Approximate values: calculated results with some random noise added.

Question: For the interface of GaSb with In0.125Ga0.875As0.125Sb0.875 on a (001) GaSb substrate, what is the electron barrier from the first layer into the second in approximate HSE06 + spin-orbit coupling? Answer: -0.4 eV.
In the case of ZnS0.3125Se0.6875/Cd0.125Mg0.875S on Zn0.625Cd0.375S(001), the electron barrier from the first layer into the second from approximate HSE06 + spin-orbit coupling is about -0.1 eV.
The approximate HSE06 + spin-orbit coupling result for the electron barrier from the first layer into the second of the interface of Hg0.125Zn0.875Te with ZnTe on a (110) ZnTe substrate is 0.43 eV.
This section concerns β-Al1.25In0.25Ga0.5O3/β-AlGaO3 on β-Ga2O3(010), whose electron barrier from the first layer into the second in approximate dielectric-dependent hybrid + spin-orbit coupling is about 0.2 eV.
